Machine-learning estimates, not calculations

compound, symmetry, system, functional, result
m-hafnia, -, Co-Al pair (Coᵢ–Al_Hf), ML-predicted HSE, binding energy (positive if they attract) (Al_Hf(-1) + Co_i(0) → Al_Hf–Co_i(-1)) 0.69 eV
4H-SiC, P63mc, Cl on C's site next to interstitial N, ML-estimated HSE, binding energy (positive if they attract) (Cl_C(+2) + N_i(0) → Cl_C–N_i(+2)) 2 eV